Surrogate-model predictions

We ran surrogate r2SCAN+rVV10 on Fm-3m GdSb(100) on Pm-3m YZn(100) and found that its separation work is 2.2 J/m^2.

We ran surrogate r2SCAN+rVV10 on the MgCu2(110)/ScAlN2(110) [wurtzite (10-10)] interface (remark: this method failed a lab check: work of separation) and found that its separation work is 2 J/m^2.

When Pm-3m Pd3Sn(110) on R32 Ni3Se2(10-11) is calculated with surrogate r2SCAN+rVV10, the separation work is 1.9 J/m^2.

We ran surrogate r2SCAN+rVV10 on the Ta2AlC(0001)/ThRh3(110) interface and found that its separation work is 5.5 J/m^2.